Rough figures, taken from calculations and perturbed at random.

In this work, the work of separation for a Ti₂AlN (10-10) [P6₃/mmc]/Ti₂GaC (10-10) [P6₃/mmc] junction at the approximate r2SCAN+rVV10 level is about 4.59 J/m².
According to approximate r2SCAN+rVV10, the work of separation for a Cs₂GeF₆ (111) [Fm-3m]/Sb₂Te₃ (0001) [R-3m] junction equals about 0.04 J/m².
For a Sr₂Si (100) [Pnma]/HfO₂ (111) [Fm-3m] junction, we find the approximate r2SCAN+rVV10 work of separation to be 0.53 J/m².
The approximate r2SCAN+rVV10 number for the work of separation of Cd (0001) on top of B-terminated VB₂ (0001) (aluminium diboride structure) is 1.9 J/m².
We report the approximate r2SCAN+rVV10 work of separation for a LaRh₂ (111) [Fd-3m]/Nb₂O₅ (100) [C2/c] junction (remark: this method failed a lab check: work of separation) as 1.85 J/m².
As for Fd-3m TiW(111) [bcc (111)] on Fm-3m Ag(111), the work of separation with approximate r2SCAN+rVV10 comes out at about 3.23 J/m².
Our approximate r2SCAN+rVV10 estimate of the work of separation for a TmTl (100) [Pm-3m]/VN (100) [Fm-3m] junction is 3.11 J/m².
In the approximate r2SCAN+rVV10 description of a BiOBr (001) [P4/nmm]/BaSrTi₂O₆ (110) [I4mm] [perovskite (100)] junction, the work of separation is 0.74 J/m².
As for a Nb₅Ge₃ (101) [I4/mcm]/TaSb₂ (001) [C2/m] junction, the work of separation with approximate r2SCAN+rVV10 comes out at about 3.71 J/m².
The approximate r2SCAN+rVV10 result for the work of separation of Pm-3m Na3OCl(100) on Ia-3 AgSbF6(100) is 1.1 J/m².
In this work, the work of separation for P63/mmc WSe2(0001) on Pnnm RuSb2(010) at the approximate r2SCAN+rVV10 level is 1.01 J/m².
Based on approximate r2SCAN+rVV10, the work of separation for a PaN (100) [Fm-3m]/Ag₂O₃ (010) [Fdd2] junction (remark: this method failed a lab check: work of separation) is estimated at 10.7 J/m².
At the approximate r2SCAN+rVV10 level, the work of separation for a ZrH₂ (101) [I4/mmm]/CoSi (110) [P2₁3] junction is about 2.5 J/m².
Evaluating the work of separation for a Zr₃O (0001) [R-3c]/YP (100) [Fm-3m] junction with approximate r2SCAN+rVV10 gives about 2.56 J/m².
Going by approximate r2SCAN+rVV10, the work of separation for AgMg (110) on top of B-terminated ScB₂ (0001) (aluminium diboride structure) should be 2.9 J/m².
Based on approximate r2SCAN+rVV10, the work of separation for a Ba₄As₂O (110) [I4/mmm]/GeS (100) [Pnma] junction is estimated at 0.95 J/m².
System: an YAlO₃ (110) [Pnma]/La₂Si₂O₇ (001) [P2₁/c] junction; functional: approximate r2SCAN+rVV10; work of separation: about 1.9 J/m².
